Properties predicted by machine learning for possibly hypothetical materials (not first-principles results).

ML-hybrid DFT (HSE06) run on InNp2O6 [P-31m] finished: estimated VBM–CBM gap = 0.6 eV
ML-hybrid DFT (HSE06) run on ordered AgIn0.0625Ga0.9375Te1.5S0.5 [P1] finished: estimated VBM–CBM gap = 1.3 eV
ML-DD-RSH-CAM with spin-orbit coupling run on K3MoO4 [I-42m] finished: estimated VBM–CBM gap = 3.9 eV
ML-DD-RSH-CAM with spin-orbit coupling run on Li3In4AgPd4Se12 [Cm] finished: estimated VBM–CBM gap = 1.2 eV
ML-hybrid DFT (HSE06) run on CaPt3O6 [C2/m] finished: estimated VBM–CBM gap = 2.0 eV
ML-HSEsol run on Ag4HgS3 [C2/m] finished: estimated VBM–CBM gap = 1.1 eV
ML-hybrid DFT (HSE06) run on At3BrCl2 [Pmma] finished: estimated VBM–CBM gap = 1.8 eV
ML-hybrid DFT (HSE06) run on Hf2GaGe2Te [Cmcm] finished: estimated VBM–CBM gap = 0.0 eV
ML-hybrid DFT (HSE06) run on Pd2InY [Pmmn] finished: estimated VBM–CBM gap = 0.0 eV
ML-hybrid DFT (HSE06) run on RbAgHgSe2 [C2/m] finished: estimated VBM–CBM gap = 0.8 eV
ML-hybrid DFT (HSE06) run on HfInPdAuF10 [Pm] finished: estimated VBM–CBM gap = 2.4 eV
ML-hybrid DFT (HSE06) run on Ca3Al2GeIrO11 [P-3m1] finished: estimated VBM–CBM gap = 1.7 eV
ML-hybrid DFT (HSE06) run on MnBiBS3Cl2 [Pnma] finished: estimated VBM–CBM gap = 3.1 eV
ML-hybrid DFT (HSE06) run on Hf6CoGeSb [P-6] finished: estimated VBM–CBM gap = 0.0 eV
ML-hybrid DFT (HSE06) run on NaTl2BiF6 [P2_13] finished: estimated VBM–CBM gap = 5.3 eV
ML-hybrid DFT (HSE06) run on Ba6ZrSnO10 [P6_3/mmc] finished: estimated VBM–CBM gap = 4.2 eV
ML-hybrid DFT (HSE06) run on Sr24Ta15VO64 [R3m] finished: estimated VBM–CBM gap = 5.0 eV
ML-hybrid DFT (HSE06) run on Cu2ZnNiO5 [P-3m1] finished: estimated VBM–CBM gap = 0.8 eV
ML-hybrid DFT (HSE06) run on BeAl7B7CN16 [C2] finished: estimated VBM–CBM gap = 4.6 eV
ML-HSE06 with spin-orbit coupling run on ordered TbTe0.25Se0.75 [I4/m] (remark: 4f levels left out) finished: estimated VBM–CBM gap = 0.0 eV
ML-hybrid DFT (HSE06) run on U12O29(MoO4) [C2] finished: estimated VBM–CBM gap = 2.1 eV
ML-hybrid DFT (HSE06) run on Al5Sb4P [P21] finished: estimated VBM–CBM gap = 1.8 eV
ML-hybrid DFT (HSE06) run on GeO(SeO4) [C2/c] finished: estimated VBM–CBM gap = 4.0 eV
ML-hybrid DFT (HSE06) run on C8H6CrO4 [P-1] finished: estimated VBM–CBM gap = 4.1 eV
ML-hybrid DFT (HSE06) run on CuNiS2 [P-1] finished: estimated VBM–CBM gap = 0.0 eV
ML-hybrid DFT (HSE06) run on Na4PbVO6 [C2] finished: estimated VBM–CBM gap = 2.3 eV
ML-GW (G₀W₀@r2SCAN) run on CdAl4As4Te [Pmn2_1] finished: estimated VBM–CBM gap = 2.4 eV
ML-hybrid DFT (HSE06) run on ScNi4O6 [Cmcm] finished: estimated VBM–CBM gap = 0.0 eV
ML-DD-RSH-CAM with spin-orbit coupling run on Dy2Mg9Te2S10 [Fd-3m] (remark: 4f levels left out) finished: estimated VBM–CBM gap = 2.8 eV
ML-hybrid DFT (HSE06) run on GeTc2O6 [P-31m] finished: estimated VBM–CBM gap = 2.5 eV
ML-hybrid DFT (HSE06) run on MnNbRhSe4 [Cm] finished: estimated VBM–CBM gap = 0.0 eV
ML-HSE06+D3 run on AgHg2BiTe4 [I-4] finished: estimated VBM–CBM gap = 0.4 eV